ML-DFT (r2SCAN) predicts that trigonal Zn6Pt8Te (P321, no. 150) has an elastic shear modulus of 47.3 GPa. ML-DFT (r2SCAN) gives orthorhombic CrCsP2Se7 (Cmm2, no. 35) an ε∞ of 5.69. ML-hybrid DFT (HSE06) predicts that a-(SiO2)0.765(La2O3)0.235 (remark: a learned potential made the glass) has a predicted band gap (tail states included) of 5.80 eV. ML-DFT (r2SCAN) gives the (10-10) surface plane of hexagonal SnCa5Sb3 (P6_3/mcm, no. 193) a r²SCAN ΔE_ads(H) of -0.54 eV.